Estimates, from a fitted model

# ML-estimated band gap [eV]; ML-estimated Debye temperature [K]; ML-estimated hardness H [HV]; ML-estimated Young's modulus [GPa]; ML-estimated bulk modulus [GPa]
EuBi0.06Sb3.94O7 1.93 251 327 55 42.5
I-43d La2.43Ca0.57Te4 1.05 206 232 66 54
Zn0.7Cd0.3Se 2.29 238 130 64 60
Zn0.3Cd2.7P2 0.79 231 250 66 65
BaScGe4N7 3.48 534 1340 220 154
Al0.48B0.52N 6.08 1156 2708 447 257
La2.3Eu0.7Ag0.82SiO7 2.85 367 905 138 132
Ba3Dy2P4Se16 2.18 185 198 37.1 29.3
Na2Sn0.7Ge0.3O3 3.93 426 364 92 70
InTeAgS 1.39 173 148 39.3 43.2
Sr0.6TiZn0.4O3 3.27 505 889 207 154
Ta1.98Nb0.02PdS6 0.80 240 294 65 49.5
Yb2MgReO6 1.49 431 1242 201 168
Gd2K0.018Na0.282O2.92 5.52 375 799 151 130
BaBi0.1La0.9Fe2O5.91 1.64 434 756 191 144
Fm-3m Ce3ZrS0.25O7.75 2.94 436 878 185 163